ML estimates (not first-principles results):

Within ML-r2SCAN and PBEsol+U, CrPSe in P2_13, no. 198 is found to have a largest harvesting figure of 0.08 GPa.
Within ML-r2SCAN+rVV10 and r2SCAN, AgInSnS4 in I-4 is found to have a largest harvesting figure of 1.60 GPa.
Within ML-r2SCAN+rVV10 and r2SCAN, Zn2SSe in R3m, no. 160 is found to have a largest harvesting figure of 0.06 GPa.
Within ML-DFT-r2SCAN, Al3O7P in R3m, no. 160 is found to have a largest harvesting figure of 8.60 GPa.
Within ML-r2SCAN+rVV10 and r2SCAN, GaIn3Sb4 in I-42m, no. 121 is found to have a largest harvesting figure of 0.11 GPa.
Within ML-DFT-r2SCAN, BaGa2GeSe6 in P1 is found to have a largest harvesting figure of 1.98 GPa.
Pd4Ti2HfSb4 in I-42m, no. 121 was studied in ML-DFT-r2SCAN, where its largest harvesting figure equals 0.04 GPa.
MoCN2O2 in P-6m2, no. 187 was studied in ML-DFT-r2SCAN, where its largest harvesting figure equals 2.13 GPa.
Within ML-DFT-r2SCAN, AgGaGeO4 in I-4 is found to have a largest harvesting figure of 3.23 GPa.
HfMgSi2O7 in C2, no. 5 was studied in ML-DFT-r2SCAN, where its largest harvesting figure equals 10.27 GPa.
Within ML-r2SCAN and PBEsol+U, LiMgAs in I-4m2 is found to have a largest harvesting figure of 0.10 GPa.
Ga5As3Se3 in Pmm2, no. 25 was studied in ML-r2SCAN+rVV10 and r2SCAN, where its largest harvesting figure equals 0.24 GPa.
SnNa2F6 in P321, no. 150 was studied in ML-DFT-r2SCAN, where its largest harvesting figure equals 0.34 GPa.
Within ML-r2SCAN+rVV10 and r2SCAN, Ba4SbAsO in P3m1, no. 156 is found to have a largest harvesting figure of 0.40 GPa.
CHKN2 in P212121 was studied in ML-r2SCAN+rVV10 and r2SCAN, where its largest harvesting figure equals 0.56 GPa.
Within ML-DFT-r2SCAN, InSi3C3N in Pm, no. 6 is found to have a largest harvesting figure of 2.10 GPa.
Cu5Ga3Be2B2Se12 in P422, no. 89 was studied in ML-DFT-r2SCAN, where its largest harvesting figure equals 0.11 GPa.
TlRbSi2GeS7 in Cmc2_1, no. 36 was studied in ML-r2SCAN+rVV10 and r2SCAN, where its largest harvesting figure equals 0.66 GPa.
TmCsSiTe4 in P2_12_12_1, no. 19 was studied in ML-r2SCAN+rVV10 and r2SCAN, where its largest harvesting figure equals 0.11 GPa.
Within ML-r2SCAN+rVV10 and r2SCAN, BeSb in F-43m, no. 216 is found to have a largest harvesting figure of 0.20 GPa.
MgBa2P2 in Cmc2_1, no. 36 was studied in ML-DFT-r2SCAN, where its largest harvesting figure equals 2.01 GPa.
CdMgSi2As4 in I-4, no. 82 was studied in ML-DFT-r2SCAN, where its largest harvesting figure equals 0.13 GPa.
Within ML-r2SCAN+rVV10 and r2SCAN, AlInAg2Te4 in I-4, no. 82 is found to have a largest harvesting figure of 0.19 GPa.
ZnCd2TeSe2 in P3m1, no. 156 was studied in ML-DFT-r2SCAN, where its largest harvesting figure equals 0.27 GPa.
SrSbPSe6 in P2 was studied in ML-DFT-r2SCAN, where its largest harvesting figure equals 1.72 GPa.
La5Gd11O24 in C2, no. 5 was studied in ML-r2SCAN and HSE06, where its largest harvesting figure equals 0.00 GPa.
Within ML-r2SCAN+rVV10 and r2SCAN, ZnMgSe2 in Cm, no. 8 is found to have a largest harvesting figure of 0.59 GPa.
PdMn11O24 in Pmm2, no. 25 was studied in ML-r2SCAN+U and HSE06, where its largest harvesting figure equals 0.21 GPa.
NiSrF4 in Cmc2_1, no. 36 was studied in ML-r2SCAN+U and HSE06, where its largest harvesting figure equals 15.76 GPa.
Ga3PTe3 in Cc, no. 9 was studied in ML-DFT-r2SCAN, where its largest harvesting figure equals 0.29 GPa.
AlIn7P8 in F-43m, no. 216 was studied in ML-DFT-r2SCAN, where its largest harvesting figure equals 0.00 GPa.
Within ML-r2SCAN+rVV10 and r2SCAN, RbP in P-62m, no. 189 is found to have a largest harvesting figure of 0.30 GPa.